## intermetallic Hf₂IrAl₃ (Ama2)
ML-r2SCAN meta-GGA results
−ε1/ε2 at 633 nm: 0.1

## calcium aluminum silicide Ca₃Al₂Si₄ (C2/m)
ML-r2SCAN meta-GGA results
−ε1/ε2 at 633 nm: 0.0

## AlGe₂Ni₉ (P4/mmm)
ML-r2SCAN meta-GGA results
−ε1/ε2 at 633 nm: 0.5

## intermetallic HfMgInSn (P2/m)
ML-r2SCAN meta-GGA results
−ε1/ε2 at 633 nm: 0.0

## palladium gold arsenide PdAu₂As₄ (C2/m)
ML-r²SCAN+rVV10 results
−ε1/ε2 at 633 nm: 0.3

## intermetallic ZrCrIn₁₄ (P3̄)
ML-r2SCAN meta-GGA results
−ε1/ε2 at 633 nm: 0.8

## intermetallic MgMn₇Zn₅ (Imm2)
ML-r2SCAN meta-GGA results
−ε1/ε2 at 633 nm: 0.2

## barium rhodium silicide BaRh₄Si₂ (I4/mcm)
ML-r2SCAN meta-GGA results
−ε1/ε2 at 633 nm: 0.1

## intermetallic Nb₆MnAl (P6̄m2)
ML-r2SCAN meta-GGA results
−ε1/ε2 at 633 nm: 0.2

## SrPdSn (I41md)
ML-r2SCAN meta-GGA results
−ε1/ε2 at 633 nm: 0.4

## intermetallic Ca₄Al₁₇In₁₇ (P6̄m2)
ML-r2SCAN meta-GGA results
−ε1/ε2 at 633 nm: 1.1

## intermetallic LuRu₂Pd₂ (P4/mbm)
ML-r2SCAN meta-GGA results
−ε1/ε2 at 633 nm: 0.2